# Properties predicted by machine learning for materials that may not exist (not calculations)

Task: estimate the ML-r2SCAN result for ZrTi3Mo2 (P4/mmm).
Answer: −Re(ε)/Im(ε) at a wavelength of 633 nm 0.13

Task: estimate the ML-r2SCAN+rVV10 shifted to the HSE06 gap result for Bi2O2(TeO3) (P-3c1).
Answer: optical anisotropy Δn (589 nm) 0.102